{"compound": "hexagonal technetium(0001)/orthorhombic Sr2Sn(001)", "method": "ML-r²SCAN+rVV10", "remark": "this method failed a lab check", "W_sep [J/m2]": 1.91}